Approximate values from a learned model

Calculations on a-Ge$_{0.21}$Te$_{0.4}$Se$_{0.39}$ with ML-r2SCAN with HSE06's shift (remark: a learned potential made the glass; this method failed a lab check) yield a predicted Tauc-plot optical bandgap of 0.98 eV.
With ML-r2SCAN with HSE06's shift, we obtain for a-ZrLaHfO$_x$N$_y$ (Zr:La:Hf = 43:35:22, O:N = 42:58) (remark: a learned potential made the glass; this method failed a lab check) a predicted Tauc-plot optical bandgap of 2.92 eV.
With ML-r2SCAN with HSE06's shift, we obtain for a-Si$_{0.7}$P$_{0.27}$Ta$_{0.03}$O$_{2.15}$ (remark: a learned potential made the glass; this method failed a lab check) a predicted Tauc-plot optical bandgap of 6.45 eV.
With ML-r2SCAN with HSE06's shift, we obtain for amorphous Sn67Ta33 oxide (remark: a learned potential made the glass; this method failed a lab check) a predicted Tauc-plot optical bandgap of 3.50 eV.
With ML-r2SCAN with HSE06's shift, we obtain for a-Zr$_{0.65}$Si$_{0.35}$O$_2$ (remark: a learned potential made the glass; this method failed a lab check) a predicted Tauc-plot optical bandgap of 5.37 eV.
Calculations on a-In$_{0.1}$Ge$_{0.29}$Se$_{0.18}$S$_{0.43}$ with ML-r2SCAN with HSE06's shift (remark: a learned potential made the glass; this method failed a lab check) yield a predicted Tauc-plot optical bandgap of 1.75 eV.
Calculations on amorphous Ti40Mg36Pb24 oxide with ML-r2SCAN with HSE06's shift (remark: a learned potential made the glass; this method failed a lab check) yield a predicted Tauc-plot optical bandgap of 3.81 eV.
Calculations on amorphous Zr47Ni39Ga14 oxide with ML-r2SCAN with HSE06's shift (remark: a learned potential made the glass; this method failed a lab check) yield a predicted Tauc-plot optical bandgap of 4.66 eV.